As in Cu at 400 K was studied in ML-r2SCAN, where its free energy of segregation to grain boundaries equals -0.64 eV. Within ML-r²SCAN with HSE06 band edges, F on O's site in Ra4CaO5 [F-43m] (remark: further charges may be stable) is found to have a transition level above valence band (+1/0) of 3.06 eV.